According to ML-r2SCAN, BaCaGe₃Ir₄Pd (space group Cmc2₁) has a light transmittance τv of a 10 nm layer of 27.2 %.
According to ML-r2SCAN, ZrCo₃ intermetallic (space group Pm-3m) has a light transmittance τv of a 10 nm layer of 11.5 %.